formula & space group & system & functional & remark & result \\
\hline
amorphous 70.1SiO$_2$–24.7Al$_2$O$_3$–5.2Na$_2$O (mol%) & - & - & ML-r2SCAN with HSE06's shift & a learned potential made the glass; this method failed a lab check & estimated Tauc bandgap E$_g$ 6.42 eV \\
ZnPdEu & Pnma & - & ML-r2SCAN & - & estimated energy gap 0.00 eV \\
Ca$_2$As$_3$Cl & C2/c & O substitutional on Cl ($\mathrm{O_{Cl}}$), at the defect's most favorable μ limit & ML-r2SCAN with HSE06 band edges & further charges may be stable & formation energy with the Fermi level at midgap 1.17 eV \\
Nb3Ni4 & Immm & (112) surface & an ML model of the study of adsorption in HSE06 (starting from r2SCAN's structures) & - & hydrogen adsorption energy calculated with the HSE06 hybrid functional -0.98 eV \\
Bi(01-12)/1L-α-In$_2$Se$_3$ (octahedral In down) & - & - & ML-r2SCAN+rVV10 with HSE06 band edges & this method failed a lab check & φ$_{Bn}$ -0.43 eV \\
PtMgPd & P21/m & - & ML-r2SCAN & - & ħω_p 5.26 eV \\
TiBaF$_5$ & I4/m & - & ML-r2SCAN+U & - & shear elastic modulus 21.8 GPa \\
TiSi$_2$(111) [Fddd] covered by TbHg(110), coincidence cell 2 & - & - & ML-r2SCAN+rVV10 & this method failed a lab check & work of separation 2.28 J/m2 \\